Estimates for ideal, clean interfaces

| formula | functional | remark | result |
|---|---|---|---|
| CuAu(101) bonded to C49-structured HfSi2(101) | ML-estimated r²SCAN+rVV10 | this method has passed no lab check, and failed one on pairs that react | interfacial cleavage energy 2.5 J/m^2 |
| Pt(111) on top of Cu3Au(100) | ML-estimated r²SCAN+rVV10 | - | work of separation (WoS) 4 J/m^2 |
| Fm-3m ScAs(100) on Pm-3m Fe4N(111) | ML-estimated r²SCAN+rVV10 | - | work of separation (WoS) 2.6 J/m^2 |
| P4/mmm NbRu(101) on P-3m1 MgBr2(0001) | ML-estimated r²SCAN+rVV10 | this method failed a lab check: work of separation | work of separation (WoS) 0.3 J/m^2 |
| Cmcm NbB(010) on Ibam Ba2ZnBi2(010) | ML-estimated r²SCAN+rVV10 | this method failed a lab check: work of separation | work of separation (WoS) 1.6 J/m^2 |
| ZnCl2(010) on top of PtS(110) | ML-estimated r²SCAN+rVV10 | - | work of separation (WoS) 0.6 J/m^2 |
| PrOCl(001) on top of tetragonal BaTiO3(110) | ML-estimated r²SCAN+rVV10 | - | work of separation (WoS) 0.8 J/m^2 |
| Sc3InN(110) on top of BaBiO3(111) | ML-estimated r²SCAN+rVV10 | this method failed a lab check: work of separation | work of separation (WoS) 4.3 J/m^2 |
| Fm-3m Ag(110) on Fm-3m Li2Se(110) | ML-estimated r²SCAN+rVV10 | this method failed a lab check: work of separation | work of separation (WoS) 0.9 J/m^2 |
| LaPd3(110) on top of Ge3N4(10-10) | ML-estimated r²SCAN+rVV10 | this method failed a lab check: work of separation | work of separation (WoS) 3.2 J/m^2 |
| Sm2O2S(01-11) on top of AlGaN2(100) [wurtzite (11-20)] | ML-estimated r²SCAN+rVV10 | - | work of separation (WoS) 1.6 J/m^2 |
| BiOBr(001) on top of NdB3O6(10-1) | ML-estimated r²SCAN+rVV10 | - | work of separation (WoS) 0.3 J/m^2 |